Calculated results with some random noise added

wurtzite GaN, beryllium substituting for gallium next to a gallium vacancy by approximate HSE06 (remark: Be_Ga–v_Ga can rearrange into a lower defect) -> transition level above valence band (-1/-2) 1.55 eV